Machine-learning estimates, not calculations

Within surrogate r2SCAN+rVV10, the Fm-3m Cu (111)/P42/mnm TiO2 (100) interface (remark: this method failed a lab check: work of separation) is found to have a work of interfacial separation of 0.78 J/m^2. the P63/mmc Ti3Al (0001)/Fm-3m Cu (110) interface was studied in surrogate r2SCAN+rVV10, where its work of interfacial separation equals 3.84 J/m^2. the C2/m Pt3Si (11-1)/Fd-3m LaRh2 (111) interface was studied in surrogate r2SCAN+rVV10, where its work of interfacial separation equals 3.43 J/m^2. Within surrogate r2SCAN+rVV10, the Pm-3m TiTc (100)/P63mc AlN (10-10) interface (remark: this method failed a lab check: work of separation) is found to have a work of interfacial separation of 2.64 J/m^2. Within surrogate r2SCAN+rVV10, the Pm-3m MgAu (111)/P-4m2 Si3Ge (110) [diamond structure (100)] interface (remark: this method failed a lab check: work of separation) is found to have a work of interfacial separation of 2.14 J/m^2. the P63/mmc NbSe2 (0001)/P4/mmm NbIr (100) interface was studied in surrogate r2SCAN+rVV10, where its work of interfacial separation equals 2.84 J/m^2. Within surrogate r2SCAN+rVV10, the F-43m BAs (110)/Pnma Ca3SiO (100) interface is found to have a work of interfacial separation of 1.09 J/m^2. P63/mmc Ti2AlN(0001) on R-3c Cr2O3(0001) was studied in surrogate r2SCAN+rVV10 (remark: this method failed a lab check: work of separation), where its work of interfacial separation equals 3.98 J/m^2. the P63/mmc Ti2AlC (0001)/P63/mmc Re (0001) interface was studied in surrogate r2SCAN+rVV10, where its work of interfacial separation equals 5.32 J/m^2. Within surrogate r2SCAN+rVV10, the P4/mmm PdHg (111)/Pm-3m LaPd3 (110) interface is found to have a work of interfacial separation of 2.59 J/m^2. the Ccce AuSn4 (010)/Pm-3m NbO (100) interface was studied in surrogate r2SCAN+rVV10, where its work of interfacial separation equals 2.34 J/m^2. Within surrogate r2SCAN+rVV10, the Pm-3n Mo3Ge (110)/Pn-3m SiC2N4 (110) interface (remark: this method failed a lab check: work of separation) is found to have a work of interfacial separation of 1.34 J/m^2. the Pnma TiSi (001)/P63/mcm Mn5Ge3 (10-10) interface was studied in surrogate r2SCAN+rVV10, where its work of interfacial separation equals 2.23 J/m^2. Within surrogate r2SCAN+rVV10, the P4/nmm LiOH (001)/Cmme Pb2OClF (010) interface is found to have a work of interfacial separation of 0.16 J/m^2. the P212121 Ag2GeO3 (001)/I4/mmm Na2HgO2 (110) interface was studied in surrogate r2SCAN+rVV10, where its work of interfacial separation equals 0.91 J/m^2. the P42/mnm TaO2 (110)/Pnma PtGe (011) interface was studied in surrogate r2SCAN+rVV10, where its work of interfacial separation equals 1.15 J/m^2.